# Approximate values from a learned model for real and hypothetical materials

crystal & space group & system & method & work function φ [eV] \\
\hline
Bi$_4$Pt$_4$Y$_3$ & Immm, orthorhombic & (013) facet & ML-r2SCAN+rVV10 & 3.89 \\
FeLu$_2$Mg & Fm$\bar{3}$m, cubic & (331) facet & ML-r²SCAN & 3.38 \\
In$_{11}$Sn & P6/mmm, hexagonal & (10$\bar{1}$0) facet & ML-r²SCAN & 3.97 \\
YAu8Zn2 & C2/m & (11-1) surface & ML-r²SCAN & 4.64 \\